Crystal, Symmetry, Case, Method, Energy of formation [eV]
Sr3Cd2P2Se2, Pnnm, "neutral Se vacancy, Se-rich", ML-DFT-r2SCAN, 4.55